Estimates, from a fitted model

ML-estimated band-gap energy [eV]
Ba2As1.7Bi0.3Se5 = 1.33
Rb6Y2ZnSe3S4 = 3.02
Hg$_{4.97}$Cd$_{0.03}$GaInTe$_{8}$ = 0.61
KI$_{0.7}$Br$_{0.3}$ = 6.01
BiGa$_{2}$O$_{6}$P (space group Pnma) = 3.47
CdI$_{4}$K$_{2}$ = 3.61
DyCl12 (space group Fm-3m) = 3.36
InSb$_{1.75}$Bi$_{0.25}$Te$_{4}$Br = 0.76
Sr0.98Mn0.02Mg6Ga6Se16 = 2.58
CuNdO$_{3}$ = 0.64
MnS$_{3}$Sb = 1.45
BeSe$_{3}$Sn = 1.72
ZnIn$_{2}$Te$_{0.3}$Se$_{3.7}$ = 1.78
CsBr$_{0.7}$I$_{0.3}$ = 6.43
ZnTe2 = 1.11
Li4SrFe2O6 = 2.48
Li$_{2}$O$_{4}$Zn$_{3}$ = 3.71
Rb$_{0.8}$Cs$_{1.2}$TeBr$_{6}$ (space group Fm$\bar{3}$m) = 2.14
Cr$_{0.08}$Ga$_{0.92}$HO$_{2}$ = 3.87
LiRb2BiCl6 = 3.33
P3Sn3Ir = 0.68
BaN$_{2}$Sn = 1.74
Al$_{2}$BaSe$_{4}$ = 4.19
Ba$_{1.714}$Sr$_{0.01}$H$_{2.447}$Cl = 3.21